ML-r²SCAN+U gives Nd3Sc5O12 (120) in #3 a surface energy γ of 1.37 J/m2.

ML-DFT-r2SCAN gives the (211) surface of La5Si2As in I4/mcm a surface energy γ of 0.87 J/m2.

ML-DFT-r2SCAN gives Hf19Ge5 (112) in #47 a surface energy γ of 1.91 J/m2.

ML-DFT-r2SCAN predicts that Sc2PdGa (110) in #225 has a surface energy γ of 1.24 J/m2.

ML-r²SCAN+rVV10 predicts that the (10-11) surface of Nb6Ni7 in R-3m has a surface energy γ of 2.88 J/m2.

ML-RPBE gives La2PbTe (100) in #123 a surface energy γ of 0.47 J/m2.

ML-DFT-r2SCAN predicts that SMgIrGa (331) in #216 has a surface energy γ of 0.66 J/m2.

ML-DFT-r2SCAN gives Ru2IrO6 (111) in #14 a surface energy γ of 1.62 J/m2.

ML-r²SCAN+D4 predicts that CaSc2TiO6 (0001) in #146 has a surface energy γ of 1.25 J/m2.

ML-DFT-r2SCAN predicts that Zn3AuTe4 (112) in #115 has a surface energy γ of 0.30 J/m2.

ML-r²SCAN+rVV10 gives RbAlF5 (11-1) in #1 a surface energy γ of 0.35 J/m2.

ML-r²SCAN+rVV10 gives TlIn5Te8 (001) in #111 a surface energy γ of 0.21 J/m2.

ML-DFT-r2SCAN gives Al3Ga3AsN5 (-111) in #2 a surface energy γ of 1.58 J/m2.

ML-r²SCAN+rVV10 gives Na2Se (0001) in #164 a surface energy γ of 0.28 J/m2.

ML-r²SCAN+rVV10 predicts that Rb3Y3(BO3)4 (10-10) in #186 has a surface energy γ of 1.06 J/m2.

ML-DFT-r2SCAN predicts that NaVAu4 (011) in #62 has a surface energy γ of 0.86 J/m2.

ML-DFT-r2SCAN gives NaAg2TaS4 (311) in #15 a surface energy γ of 0.25 J/m2.

ML-DFT-r2SCAN gives Hf8Pd3Ag (103) in #123 a surface energy γ of 1.87 J/m2.

ML-DFT-r2SCAN gives the (110) surface of BiCuBr4 in I41/a a surface energy γ of 0.11 J/m2.

ML-r²SCAN+rVV10 gives HfSi15Cl64 (11-1) in #1 a surface energy γ of 0.08 J/m2.

ML-r²SCAN+rVV10 predicts that the (100) surface of Sr3InP3 in Cmce has a surface energy γ of 0.63 J/m2.

ML-DFT-PBEsol predicts that the (01-12) surface of ZrTiPd in P3m1 has a surface energy γ of 1.93 J/m2.

ML-r²SCAN+rVV10 gives PbY5Te4 (013) in #71 a surface energy γ of 0.68 J/m2.

ML-DFT-r2SCAN predicts that the (10-11) surface of Mo6Zn7 in P3 has a surface energy γ of 2.10 J/m2.